Surrogate-model predictions

compound & method & remark & ideal work of separation [J/m^2] \\
\hline
Li3PO4 (101) [Pnma]/InGaO3 (11-20) [P63/mmc] junction & estimated r²SCAN+rVV10 & - & 1.09 \\
Pnma LaYO3(100) on F-43m NdPdBi(110) & estimated r²SCAN+rVV10 & - & 1.33 \\
CaZn2As2 (10-11) [P-3m1]/MgSiN2 (100) [Pna21] junction & estimated r²SCAN+rVV10 & - & 1.08 \\
Ru (10-10) [P63/mmc]/Ti3AlN (100) [Pm-3m] junction & estimated r²SCAN+rVV10 & - & 4.76 \\
MgO (100) [Fm-3m]/PbCl2 (101) [Pnma] junction & estimated r²SCAN+rVV10 & - & 0.34 \\
ZrPtGe (100) [Pnma]/C (110) [Fd-3m] junction & estimated r²SCAN+rVV10 & this method failed a lab check: work of separation & 4.67 \\
Zn (0001)/Y2SiO5 (−111) (X2 oxyorthosilicate structure) stack & estimated r²SCAN+rVV10 & this method failed a lab check: a work of adhesion's change between two substrates & 0.75 \\
RuO2 (101) [P42/mnm]/BeO (0001)A [P63mc] junction & estimated r²SCAN+rVV10 & this method failed a lab check: work of separation & 2.79 \\
Fm-3m Ir(100) on P6/mmm TaB2(0001) & estimated r²SCAN+rVV10 & - & 7.17 \\
F-43m InAs(110) on I-42m Cu2CdSiTe4(110) & estimated r²SCAN+rVV10 & - & 0.71 \\
Fm-3m Al(111) on Pm-3m PbTiO3(100) & estimated r²SCAN+rVV10 & this method failed a lab check: work of separation & 1.44 \\
Ta (100) [Im-3m]/TaB (010) [Cmcm] junction & estimated r²SCAN+rVV10 & - & 7.09 \\
ZrPtGe (001) [Pnma]/FePt (100) [P4/mmm] junction & estimated r²SCAN+rVV10 & - & 3.84 \\
TiPtGe (110) [F-43m]/Sr2GeSe4 (100) [Ama2] junction & estimated r²SCAN+rVV10 & - & 1.13 \\
FePt (100) [P4/mmm]/LaH2 (110) [Fm-3m] junction & estimated r²SCAN+rVV10 & - & 2.46 \\
Cr2AlC (0001) [P63/mmc]/Li2CN2 (101) [I4/mmm] junction & estimated r²SCAN+rVV10 & this method failed a lab check: work of separation & 0.77 \\